Learned estimates of DFT results for real and hypothetical materials

[ML-DFT-r2SCAN] CsF₇Gd₂ (space group No. 187): hole effective mass mp* = 17 m0
[ML-DFT-r2SCAN] a-SiO₂ with a Ca₃Ga overlayer (remark: a learned potential made the glass): unrelaxed work of adhesion = 2.9 J m-2